Neural-network predictions for real and hypothetical materials (not simulated directly).

At the ML-RPBE level, the (112̄3) surface of Ba-Pt-Al compound BaPtAl (R3̄m) shows an adsorption energy of H by RPBE of -0.34 eV.